Machine-learning estimates, not calculations

| formula | functional | remark | separation work [J m-2] |
|---|---|---|---|
| hcp Tl(10-11) on a cubic BeSe(111)A substrate | estimated r²SCAN+rVV10 | this method failed a lab check: work of separation | 0.54 |